Properties predicted by machine learning for possibly hypothetical materials (not first-principles results)

We ran ML-DFT (r2SCAN) on a (001)-oriented C4H16B2N2 surface (P-1) (from the bulk band edges) and found that its ionization energy is 6.3 eV.

When the (10-1) facet of SrCaNp2O8 (strontium calcium neptunium oxide) (C2/m) (from the bulk band edges) is calculated with ML-r²SCAN+U, the ionization energy is 6.1 eV.

We ran ML-r²SCAN+rVV10 on a (110)-oriented Be27PoS26 surface (F-43m) (from the bulk band edges) and found that its ionization energy is 6.0 eV.

We ran ML-r²SCAN+U on the (101) facet of SrVO3 (strontium vanadium oxide) (Amm2) (from the bulk band edges) and found that its ionization energy is 4.5 eV.

We ran ML-hybrid DFT (HSE06) on the (010) facet of La2AlWN5 (lanthanum aluminum tungsten nitride) (P-1) (from the bulk band edges) and found that its ionization energy is 5.4 eV.

When a (01-1)-oriented FeGe3Te4 surface (P-1) (from the bulk band edges) is calculated with ML-hybrid DFT (HSE06), the ionization energy is 5.0 eV.

When the (001) facet of Sc2BiCrS5 (scandium bismuth chromium sulfide) (Pnma) (from the bulk band edges) is calculated with ML-DFT (r2SCAN), the ionization energy is 5.6 eV.

We ran ML-hybrid DFT (HSE06) on a (110)-oriented ClRb5Te2 surface (I4/mcm) (from the bulk band edges) and found that its ionization energy is 3.4 eV.

We ran ML-DFT (r2SCAN) on the (001) facet of BaY2F8 (barium yttrium fluoride) (C2/m) (from the bulk band edges) and found that its ionization energy is 8.3 eV.

When a (010)-oriented Cu2Se2SiTe2Zn surface (Fmm2) (from the bulk band edges) is calculated with ML-r²SCAN+rVV10, the ionization energy is 5.0 eV.

When a (100)-oriented O5PtSe2 surface (C2/c) (from the bulk band edges) is calculated with ML-r²SCAN+rVV10, the ionization energy is 5.2 eV.

We ran ML-hybrid DFT (HSE06) on a (103)-oriented O2STm2 surface (I4/mmm) (from the bulk band edges) (remark: 4f levels left out) and found that its ionization energy is 5.5 eV.